These calculated values have been blurred a little, so none is exact

approximate HSE06 predicts that Ge on Zr's site next to Ti on Zr's site in monoclinic ZrO2 has a binding energy (positive if they attract) (Ge_Zr(0) + Ti_Zr(0) → Ge_Zr–Ti_Zr(0)) of -0.15 eV.

approximate r2SCAN predicts that Co on interstitial sites with charge +1 in La2O3 in P-3m1 (hexagonal, unpaired electrons: 2) has a hopping barrier for long-range diffusion (within the (0 0 1) plane) of 0.61 eV.

approximate HSE06 predicts that Cu on Zn's site next to F on O's site in wurtzite ZnO has a binding energy for E_F pinned at the valence band's top of 0.11 eV.

approximate HSE06 predicts that C on Si's site next to interstitial H in diamond cubic Si in Fd-3m has a complex binding energy with E_F at the valence band's top of 0.37 eV.

approximate HSE06 gives W occupying one In site and the Ga monovacancy on neighbouring sites in crystalline InGaZnO4, with Ga and Zn ordered in rows (remark: W_In–v_Ga(0) can rearrange into a lower defect; W_In–v_Ga can rearrange into a lower defect; W_In(+3) may not be converged; v_Ga can rearrange into a lower defect) a defect-pair binding energy for W_In(+3) + v_Ga(-3) → W_In–v_Ga(0) of 3.26 eV.

approximate HSE06 gives the As_Si-N_C pair in 4H-SiC in P63mc a binding energy (positive if they attract) (As_Si(+1) + N_C(+1) + e⁻ → As_Si–N_C(+1)) of 0.16 eV.

approximate r2SCAN gives carbon migration by the interstitial mechanism in LaAlO3 in R-3c (rhombohedral, charge -2) a rate-limiting migration barrier (in all three dimensions) of 1.95 eV.

approximate r2SCAN predicts that mobile interstitial W carrying total charge +2 in BeO (wurtzite, unpaired electrons: 2) has a long-range migration barrier (within the (0 0 1) plane) of 1.57 eV.

approximate HSE06 gives the 1NN complex of Ca substituting for Ga with C at a site normally held by N in wurtzite GaN a binding energy (positive if they attract) (C_N(-1) + Ca_Ga(-1) → C_N–Ca_Ga(-2)) of -1.4 eV.

approximate HSE06 predicts that Zr occupying one In site adjacent to an empty In lattice site in bixbyite In2O3 in Ia-3 (remark: Zr_In–v_In(+2) can rearrange into a lower defect; the host may rearrange around Zr_In–v_In(+2); the host may rearrange around Zr_In–v_In(+1)) has a +2/+1 level below the conduction band minimum of 2.06 eV.

approximate HSE06 predicts that a nearest-neighbor pair of a missing Ca atom and the Ca vacancy in CaF2 in Fm-3m (remark: the host may rearrange around v_Ca–v_Ca(-2)) has a binding energy (positive if they attract) (v_Ca(-1) + v_Ca(-1) → v_Ca–v_Ca(-2)) of 1.44 eV.

approximate HSE06 gives the O_N-P_Si complex in beta-Si3N4 a binding energy (attraction positive) for O_N(+1) + P_Si(+1) → O_N–P_Si(+2) of -1.62 eV.

approximate HSE06 gives a Sr atom occupying a Hf site in Hf0.5Zr0.5O2 in hafnia's polar orthorhombic form, with Hf and Zr in alternate (001) planes a transition level above valence band (0/-2) of 1.41 eV.

approximate HSE06 predicts that a vacancy on the O site beside Zr substituting for Hf in monoclinic HfO2 has a position of the +1/0 level above the VBM of 4.02 eV.

approximate HSE06 predicts that a nearest-neighbor pair of yttrium in place of one aluminum atom and magnesium in place of one aluminum atom in alpha-Al2O3 in R-3c has a Fermi-level-dependent binding energy at mid-gap of -0.19 eV.

approximate HSE06 predicts that a complex of phosphorus replacing a silicon atom and phosphorus in place of one silicon atom in α-quartz SiO2 has an energy gain upon P_Si(+1) + P_Si(+1) → P_Si–P_Si(+2) of -1.77 eV.

approximate HSE06 predicts that diffusing Pt interstitials [+2] in LiTaO3 (rhombohedral) has a migration barrier (in all three dimensions) of 1.49 eV.

approximate HSE06 predicts that the Mo monovacancy adjacent to a single Ta atom replacing Mo in bulk 2H-MoS2 (remark: Ta_Mo–v_Mo(-3) may not be converged) has a binding energy of the -3 complex of -0.72 eV.

approximate HSE06 predicts that the nearest-neighbour pair of B occupying one Ge site and a vacant Ge site in zinc-blende SiGe (an ordered alloy) (remark: B_Ge–v_Ge(-1) can rearrange into a lower defect; v_Ge(-1) can rearrange into a lower defect) has a Fermi-level-dependent binding energy at mid-gap of -0.1 eV.

approximate HSE06 predicts that one O atom in place of a host N atom paired with interstitial H at nearest-neighbour distance in bulk hexagonal BN has a transition level above valence band (+1/0) of 0.93 eV.

approximate HSE06 predicts that O on N's site next to a vacancy of Si in sinoite (Si2N2O) (remark: O_N–v_Si can rearrange into a lower defect; v_Si can rearrange into a lower defect) has a E_B (neutral) of 4.94 eV.

approximate HSE06 gives the Ga_Ge substitutional defect directly beside one N atom in place of a host O atom in rutile GeO2 in P42/mnm a E_B (neutral) of -0.23 eV.

approximate HSE06 predicts that Mg on Ti's site next to interstitial H in tetragonal SrTiO3 (remark: sensitive to the host's soft mode; the perfect host can distort, which the reference lacks; the host may rearrange around Mg_Ti–H_i(+1)) has a +1/-1 thermodynamic level (from VBM) of 1.14 eV.

approximate HSE06 predicts that B at a site normally held by Al in the first coordination shell of the V_Al defect in wurtzite AlN (remark: B_Al–v_Al can rearrange into a lower defect; v_Al can rearrange into a lower defect) has an association energy for B_Al(0) + v_Al(-3) → B_Al–v_Al(-3) of -0.19 eV.

approximate HSE06 predicts that a nearest-neighbor pair of substitutional magnesium on the carbon sublattice and aluminum in place of one carbon atom in diamond has a binding energy of the pair in charge state -1 of 3.94 eV.

approximate HSE06 predicts that the nearest-neighbour pair of Cl at a site normally held by S and Cl occupying one S site in zinc-blende ZnS in F-43m has a pair binding energy (Cl_S(+1) + Cl_S(+1) → Cl_S–Cl_S(+2)) of -0.62 eV.

approximate HSE06 predicts that the Ge_Y-H_i pair in bixbyite Y2O3 (remark: some electrons of Ge_Y–H_i(-4) may be the host's own) has an energy of the -2/-4 transition below the conduction band bottom of 0.48 eV.

approximate HSE06 gives the V_Cd defect next to P on the Te sublattice in zinc-blende CdTe (remark: the host may rearrange around P_Te–v_Cd(-1); P_Te–v_Cd can rearrange into a lower defect) a -1/-2 charge-state transition energy above the VBM of 1.51 eV.

approximate HSE06 gives aluminum substituting for titanium next to fluorine on the oxygen site in anatase TiO2 in I41/amd (remark: the host may rearrange around Al_Ti(+1)) a binding energy at E_F = the host's own trapped hole's level of 0.21 eV.

approximate r2SCAN predicts that Hf_int in charge state +2 in ZnSe (zinc-blende) has an activation energy for migration (in all three dimensions) of 0.71 eV.

approximate HSE06 predicts that the nearest-neighbour configuration of the Zr_Ga substitutional defect and one C atom in place of a host O atom in β-Ga2O3 (remark: C_O–Zr_Ga(+5) has rearranged away from the named sites; C_O–Zr_Ga(+5) may not be converged) has a binding energy for C_O(+4) + Zr_Ga(+1) → C_O–Zr_Ga(+5) of -1.54 eV.

approximate HSE06 gives C at a P site paired with Zn at an In site in zinc-blende InP in F-43m a reaction energy gain for C_P(-1) + Zn_In(-1) → C_P–Zn_In(-2) of -0.55 eV.